Y2RhInB (C2/m); ML-DFT (r2SCAN); predicted band gap 0.00 eV
KAuHfTe3 (Cmcm); ML-r2SCAN+rVV10; predicted band gap 0.00 eV
Ba<sub>2</sub>Li<sub>2</sub>H<sub>9</sub>Br<sub>2</sub>F<sub>11</sub> (P2<sub>1</sub>); ML-r2SCAN+rVV10; predicted band gap 5.86 eV
Ga<sub>2</sub>IrO<sub>5</sub> (P2<sub>1</sub>/c); ML-DFT (r2SCAN); predicted band gap 0.00 eV
YZrCoAl (F-43m); ML-DFT (r2SCAN); predicted band gap 0.00 eV
MgZnBC (P4/m); ML-DFT (r2SCAN); predicted band gap 0.00 eV
Pt<sub>2</sub>GaGe<sub>2</sub> (Pmmn); ML-DFT (r2SCAN); predicted band gap 0.00 eV
V14WRu (Cmmm); ML-DFT (r2SCAN); predicted band gap 0.00 eV
K<sub>4</sub>Fe<sub>3</sub>F<sub>10</sub> (I4/mmm); ML-r2SCAN+U; predicted band gap 3.09 eV
KAlMo<sub>2</sub>O<sub>8</sub> (R-3m); ML-DFT (r2SCAN); predicted band gap 4.38 eV
Ta8V5Cr6Ru5 (P-4m2); ML-DFT (r2SCAN); predicted band gap 0.00 eV
Zr<sub>6</sub>Al<sub>3</sub>Zn<sub>3</sub>Ir<sub>4</sub>Pt<sub>2</sub> (P-62m); ML-DFT (r2SCAN); predicted band gap 0.00 eV
C15H13N3O2S (P-1); ML-DFT (r2SCAN); predicted band gap 2.58 eV
Ba2PF (I41/amd); ML-DFT (r2SCAN); predicted band gap 1.05 eV
Mg<sub>5</sub>Ga<sub>6</sub>O<sub>14</sub> (Cmc2<sub>1</sub>); ML-DFT (r2SCAN); predicted band gap 3.34 eV
Li<sub>2</sub>Sn<sub>2</sub>BiRhPb<sub>6</sub> (F-43m); ML-r2SCAN+rVV10; predicted band gap 0.00 eV